Surrogate-model predictions

crystal	theory	remark	result
CuAu (101)/TaN-terminated ditantalum nitride (−12−11) (ε-Fe2N structure) stack	ML-r2SCAN+rVV10	this method has passed no lab check, and failed one on pairs that react	interface separation energy 3.12 J m⁻²
I4/mmm diplatinum silicide (100) on top of I4/mcm thallium indium diselenide (211)	ML-r2SCAN+rVV10	this method failed a lab check: work of separation	work of separation per unit area 1.05 J m⁻²
Fm-3m hafnium dodecaboride (110) on top of C2/c Ta6S (100)	ML-r2SCAN+rVV10	-	work of separation per unit area 4.47 J m⁻²
I4/mmm NbGa3 (001) on top of P2/c yttrium tantalate (001)	ML-r2SCAN+rVV10	this method failed a lab check: work of separation	work of separation per unit area 1.63 J m⁻²
F-43m gallium nitride (110) on top of P42/mnm titanium dioxide (100)	ML-r2SCAN+rVV10	-	work of separation per unit area 0.58 J m⁻²
I4/m Nb5Se4(100) on P-3m1 La2O3(0001)	ML-r2SCAN+rVV10	this method failed a lab check: work of separation	work of separation per unit area 0.76 J m⁻²
Pm-3n V3Sb(100) on P63mc CdS(11-20)	ML-r2SCAN+rVV10	this method failed a lab check: work of separation	work of separation per unit area 2.17 J m⁻²
I41/amd dimolybdenum nitride (001) on top of P63/mmc lutetium (0001)	ML-r2SCAN+rVV10	-	work of separation per unit area 3.55 J m⁻²
R-3c alumina (01-12) on top of Pnma barium chloride (001)	ML-r2SCAN+rVV10	-	work of separation per unit area 0.67 J m⁻²
Pnnm Ti2Se (010) on top of Pm-3m LaMg (110)	ML-r2SCAN+rVV10	-	work of separation per unit area 2.06 J m⁻²
Pt3Sn(111) on Sb2O3(100) (valentinite structure)	ML-r2SCAN+rVV10	this method failed a lab check: a work of adhesion's change between two substrates	interface separation energy 0.74 J m⁻²
Pm-3m HoTl (111) on top of P-3m1 platinum diselenide (0001)	ML-r2SCAN+rVV10	-	work of separation per unit area 1.99 J m⁻²
Pnma titanium monosilicide (110) on top of P-6m2 molybdenum phosphide (10-10)	ML-r2SCAN+rVV10	-	work of separation per unit area 2.69 J m⁻²
P6/mmm zirconium diboride (11-20) on top of R-3m Ba2NF (10-14)	ML-r2SCAN+rVV10	this method failed a lab check: work of separation	work of separation per unit area 1.5 J m⁻²
P42/mnm iridium oxide (100) on top of P4/mmm MnPd (101)	ML-r2SCAN+rVV10	-	work of separation per unit area 3.23 J m⁻²
P4/mmm CoPt (101) on top of P63/mmc Ti2AlN (10-10)	ML-r2SCAN+rVV10	-	work of separation per unit area 2.74 J m⁻²
P63/mmc Ti2GaN (0001) on top of Fm-3m strontium fluoride (111)	ML-r2SCAN+rVV10	this method failed a lab check: work of separation	work of separation per unit area 0.64 J m⁻²
zinc (0001)/Sr-terminated strontium hafnate (010) (orthorhombic perovskite structure) stack	ML-r2SCAN+rVV10	this method failed a lab check: a work of adhesion's change between two substrates	interface separation energy 0.94 J m⁻²
Fm-3m copper (111) on top of I4/mmm Na4OI2 (001)	ML-r2SCAN+rVV10	this method failed a lab check: work of separation	work of separation per unit area 0.44 J m⁻²
P63/mmc Ru(10-11) on Pm-3m AuZn(100)	ML-r2SCAN+rVV10	-	work of separation per unit area 3.78 J m⁻²
I4/mcm Ta2Ni (211) on top of Fd-3m magnesium orthogermanate (111)	ML-r2SCAN+rVV10	this method failed a lab check: work of separation	work of separation per unit area 2.89 J m⁻²
Fd-3m Si(100) on P-3m1 HfSe2(0001)	ML-r2SCAN+rVV10	-	work of separation per unit area 0.4 J m⁻²
Cmcm SrSn (001) on top of Pnma InSbS3 (001)	ML-r2SCAN+rVV10	this method failed a lab check: work of separation	work of separation per unit area 0.77 J m⁻²
Pm-3m potassium zinc fluoride (110) on top of Fd-3m lutetium titanate (110)	ML-r2SCAN+rVV10	-	work of separation per unit area 1.02 J m⁻²